Predictions of a model fitted to DFT for possibly hypothetical materials (not simulated directly)

Formula, Symmetry, Functional, Electrical resistivity times electron mean free path (ρ·λ) for transport along the best axis [×10⁻¹⁶ Ω m²]
hexagonal P2PtRb5, "P63/mmc, #194", ML-r²SCAN+rVV10, 114